ML estimates for possibly hypothetical materials (not simulated directly).

## K(110) on HfO2(001) (tetragonal zirconia structure)
ML-r2SCAN+rVV10 results
remark: this method failed a lab check
work of interfacial separation per unit area: 0.55 J m⁻²

## Tl(0001) coating on RuB2(110)
ML-r2SCAN+rVV10 results
remark: this method failed a lab check
work of interfacial separation per unit area: 1.60 J m⁻²

## Mg(0001) on TiC(110) (rock salt structure)
ML-r2SCAN+rVV10 results
remark: this method failed a lab check
work of interfacial separation per unit area: 2.99 J m⁻²

## TiN(001) coating on B-terminated TaB2(0001)
ML-r2SCAN+rVV10 results
remark: this method failed a lab check
work of interfacial separation per unit area: 2.05 J m⁻²

## Pt3Sn(111) coating on TiSi-terminated Ti5Si3(0001)
ML-r2SCAN+rVV10 results
remark: this method failed a lab check
work of interfacial separation per unit area: 3.77 J m⁻²

## Al3Sc(111) on MgF2(100) (rutile structure)
ML-r2SCAN+rVV10 results
remark: this method failed a lab check
work of interfacial separation per unit area: 0.38 J m⁻²

## Pt3Sn(111) coating on MoC(10−11)
ML-r2SCAN+rVV10 results
remark: this method failed a lab check
work of interfacial separation per unit area: 3.58 J m⁻²

## Ag(111) coating on Li-terminated LiAlO2(101)
ML-r2SCAN+rVV10 results
remark: this method failed a lab check
work of interfacial separation per unit area: 0.53 J m⁻²

## NiAl(110) coating on HfSi(210)
ML-r2SCAN+rVV10 results
remark: this method failed a lab check
work of interfacial separation per unit area: 2.83 J m⁻²

## Ag(001) coating on WC-terminated W2C(110)
ML-r2SCAN+rVV10 results
remark: this method failed a lab check
work of interfacial separation per unit area: 2.44 J m⁻²

## Tl(0001) on VSi2(11−21) (C40 structure)
ML-r2SCAN+rVV10 results
remark: this method failed a lab check
work of interfacial separation per unit area: 1.25 J m⁻²

## CuZn(110) on TiAl-ended Ti3AlC(001) (antiperovskite structure)
ML-r2SCAN+rVV10 results
remark: this method failed a lab check
work of interfacial separation per unit area: 2.79 J m⁻²

## Pt(111) coating on Ta-terminated tungsten carbide-structured TaN(10−11)
ML-r2SCAN+rVV10 results
remark: this method failed a lab check
work of interfacial separation per unit area: 5.44 J m⁻²

## Be(0001) coating on Sc2Si2O7(110)
ML-r2SCAN+rVV10 results
remark: this method failed a lab check
work of interfacial separation per unit area: 0.73 J m⁻²

## Re(0001) coating on B2O3(01−11)
ML-r2SCAN+rVV10 results
remark: this method failed a lab check
work of interfacial separation per unit area: 0.62 J m⁻²

## Zr(0001) coating on polar orthorhombic hafnia-structured ZrO2(210)
ML-r2SCAN+rVV10 results
remark: this method failed a lab check
work of interfacial separation per unit area: 2.13 J m⁻²

## Rh(111) coating on TiB(101)
ML-r2SCAN+rVV10 results
remark: this method failed a lab check
work of interfacial separation per unit area: 4.97 J m⁻²

## Cu(111) coating on MoB(110)
ML-r2SCAN+rVV10 results
remark: this method failed a lab check
work of interfacial separation per unit area: 3.41 J m⁻²

## CuAu(101) coating on WO3(010)
ML-r2SCAN+rVV10 results
remark: this method failed a lab check
work of interfacial separation per unit area: 0.57 J m⁻²

## Rh(111) coating on TiAl-terminated Ti3AlN(111)
ML-r2SCAN+rVV10 results
remark: this method failed a lab check
work of interfacial separation per unit area: 6.08 J m⁻²

## Cu(001) coating on C54-structured TiSi2(010)
ML-r2SCAN+rVV10 results
remark: this method failed a lab check
work of interfacial separation per unit area: 3.13 J m⁻²

## TiN(001) coating on CaTiO3(001)
ML-r2SCAN+rVV10 results
remark: this method failed a lab check
work of interfacial separation per unit area: 1.40 J m⁻²

## Au(001) coating on TiO2-terminated BaTiO3(001)
ML-r2SCAN+rVV10 results
remark: this method failed a lab check
work of interfacial separation per unit area: 0.96 J m⁻²

## AgMg(110) coating on Nb-terminated Nb2AlC(0001)
ML-r2SCAN+rVV10 results
remark: this method failed a lab check
work of interfacial separation per unit area: 3.17 J m⁻²